Read every value below as a machine-learned estimate of what the stated method would give, not as a calculation or measurement. Some random noise has been added.

Within surrogate r2SCAN+rVV10, the relaxed separation work for the Ru(0001)/Zr-ended orthorhombic perovskite-type CaZrO3(010) boundary decorated with Zr impurities at 6.2e14 cm⁻² (remark: this method failed a lab check: a work of adhesion's change between two substrates) comes to 2.6 J/m².
Surrogate r2SCAN+rVV10 relaxed work of separation for the Ru(0001)/IrSi(011) (MnP structure) interface with H at 0.46 monolayer coverage (remark: this method has passed no lab check, and failed one on pairs that react): 3.3 J/m².
The relaxed work of separation (cost per unit area of detaching the film, with the impurity on the more favourable face) for Mo(110) deposited over H at a dose of 1.2e15 cm^-2 on Fe2P-type Pd2Si(10-11) (remark: this method has passed no lab check, and failed one on pairs that react), according to surrogate r2SCAN+rVV10, is 1.58 J/m2.
The surrogate r2SCAN data give the work of separation (relaxed separated slabs minus the joined interface, per unit area, with the impurity on its preferred side) for the In(101)/4H-type SiC(11-20) junction incorporating O at 0.42 monolayer coverage (remark: not checked against measurements) as about 2.6 J/m2.
